Estimates, from a fitted model

For each compound: ML-estimated volume per atom [Å³ per atom]; ML-estimated polycrystalline shear modulus [GPa]; ML-estimated highest phonon frequency [cm-1]; ML-estimated formation enthalpy [eV/atom]
BiZnI6 (bismuth zinc iodide), 41.0 6.9 180 -0.48
Cr5Co2N4 (chromium cobalt nitride), 9.41 134 610 -0.46
Tb2Ti2S1.6Se0.4O5, 15.06 59 690 -3.16
GeH10I3NO4, 14.67 8.0 3000 -0.86
BaNa2SiSe4, 27.4 14.8 430 -1.40
O12SSr6Ta2, 15.11 53 870 -3.16
B2FK6O6Rb, 17.50 14.7 1200 -2.27
Pr2Ni2Ge (praseodymium nickel germanide), 20.4 25.7 220 -0.58
Ce4RhMg, 28.5 16.4 230 -0.36
Mg3Yb4O9 (magnesium ytterbium oxide), 11.92 76 670 -3.45
PdIr2O6 (palladium iridium oxide), 10.96 75 740 -0.73
Er2O12Si3Sr3, 13.22 65 980 -3.56
KDyInI7, 43.9 5.2 190 -1.20
C8F8OSe, 13.06 4.59 1800 -0.94
B3Ba3DyO9 (P6_3cm, No. 185), 14.11 38.6 1300 -3.25
HfAg2PbS4 (hafnium silver lead sulfide), 21.9 18.4 330 -0.81
ClSSb, 25.1 13.0 340 -0.62
HfPbAg2Se4, 24.6 16.0 200 -0.70
CsErO2 (cesium erbium oxide), 18.17 46.8 480 -3.00
BaV4Dy4O19 (barium vanadium dysprosium oxide), 14.31 42.7 900 -3.15
La3DySe6 (lanthanum dysprosium selenide), 26.8 30.6 210 -2.21
Yb2Al17 intermetallic, 18.28 43.5 350 -0.19
Tm0.8Sc0.2CoO3, 10.04 105 700 -2.66
SrScCu4Cl13, 23.8 9.9 380 -1.42
TiB3 (titanium boride), 8.36 233 950 -0.79
NaTaWSe6, 25.4 11.8 320 -0.66
Ag7Te3.6Se0.4, 23.4 13.2 180 -0.11
Na3DyV2O8 (sodium dysprosium vanadium oxide), 14.01 32.2 910 -2.69
Li2Zr2O5, 11.42 72 750 -3.28
Zn4PbTe3, 27.7 19.5 200 -0.39
Yb5Pt2H9, 12.37 34.3 1100 -0.77
H13C6I2NO, 11.69 4.47 3400 -0.20